# Predictions of a model fitted to DFT for materials that may not exist (not first-principles results)

FeRh₄Ga₂ (I4/mmm, No. 139) | ML-r²SCAN | modulus of elasticity in shear 80 GPa
Ti₂Nb₄Ge₃C₃ (C2/c, No. 15) | ML-r²SCAN | modulus of elasticity in shear 100 GPa
YMgNiAu (I4̄2m, No. 121) | ML-r²SCAN | modulus of elasticity in shear 27 GPa
W23Rh48Pt (Pm) | ML-r²SCAN | modulus of elasticity in shear 147 GPa
Sc₇Sn₃N₂ (Cmmm, No. 65) | ML-LDA | modulus of elasticity in shear 61 GPa
TaIn₅ (Cmmm, No. 65) | ML-r²SCAN | modulus of elasticity in shear 23 GPa
BaCa₅Sn₂Bi₁₁ (Ima2, No. 46) | ML-r2SCAN+rVV10 | modulus of elasticity in shear 15 GPa
Cu₃Si₂Ni₂Ge₄Pd₄ (R3̄m, No. 166) | ML-r²SCAN | modulus of elasticity in shear 34 GPa
CaMgAgGe2 (I-4m2) | ML-r²SCAN | modulus of elasticity in shear 39 GPa
Zn₂SiO₅ (Imm2, No. 44) | ML-r²SCAN | modulus of elasticity in shear 31 GPa
Na₃CeNp₂S₆ (C2/m, No. 12) | ML-r2SCAN+rVV10 | modulus of elasticity in shear 31 GPa
CaNi₂Tb₃ (Cmmm, No. 65) | ML-r²SCAN | modulus of elasticity in shear 22 GPa